## Ag<sub>4</sub>K<sub>3</sub>Pt<sub>4</sub> in I-43m
ML-r²SCAN results
energy of formation: -0.08 eV per atom

## SrHfO3/LaSc0.75Lu0.25O3 on KNbO3(001)
an ML model of a dielectric-dependent hybrid + SOC results
remark: this method failed a lab check
electron barrier from the first layer into the second: 0.59 eV

## AuBa<sub>4</sub>Te<sub>3</sub> in Cmmm, (010) surface
ML-r2SCAN+rVV10 results
surface energy: 0.39 J/m²

## Al<sub>3</sub>Fe<sub>9</sub>Se<sub>4</sub>Te<sub>18</sub>Ti<sub>10</sub> in R3m
ML-r²SCAN results
resistivity at 300 K: 170 μΩ cm

## AsH<sub>4</sub>NO<sub>2</sub> in P2<sub>1</sub>/c, (001) surface
ML-r²SCAN results
surface energy: 0.18 J/m²

## I-42d CuAlTe2(110) on I-42d CuInS2(101)
ML-r2SCAN+rVV10 with HSE06 band edges results
valence offset (film less substrate): 0.32 eV

## amorphous YH (atomic ratio Y:H = 75:25, mass density 2.753 g cm⁻³)
ML-r2SCAN+rVV10 results
remark: a learned potential made the glass
formation energy: -0.11 eV/atom

## CaLa3Pd8 in R3m
ML-r²SCAN results
shear modulus: 35.6 GPa

## C<sub>14</sub>H<sub>12</sub>CdO<sub>7</sub> in Ima2
ML-r²SCAN results
remark: without LO-TO splitting
top optical phonon: 3428 cm⁻¹

## Ti3Ta3Ni2 in Pmm2
ML-r²SCAN results
shear modulus: 74 GPa

## Al<sub>2</sub>Re in I4/mmm
ML-r²SCAN results
energy of formation: -0.29 eV per atom

## Mo<sub>3</sub>O<sub>8</sub>Zr in P3m1
ML-r2SCAN+U results
energy of formation: -2.43 eV per atom

## Bi<sub>2</sub>MnO<sub>6</sub>Sn in R3, neutral vacancy on the O sublattice (V<sub>O</sub>), O-rich limit
ML-r2SCAN+U results
defect formation energy: 3.69 eV

## Ag<sub>8</sub>AlGa<sub>3</sub>Mn<sub>4</sub>Te<sub>16</sub> in Pm-3m
ML-r2SCAN, from the Fermi surface results
mean plasma frequency: 1.69 eV

## amorphous B–Te–Se (5 at.% B, 45 at.% Te and 50 at.% Se)
ML-r2SCAN+rVV10 results
remark: a learned potential made the glass
density: 4.97 g/cm³

## CaCeSe<sub>3</sub> in Cmcm, (021) surface
ML-r2SCAN+rVV10 results
ionization potential: 5.85 eV